crystal  space group  method  optical permittivity ε_opt
Cs₂CeCuF₆  Pbca  ML-HSE06 hybrid DFT  2.4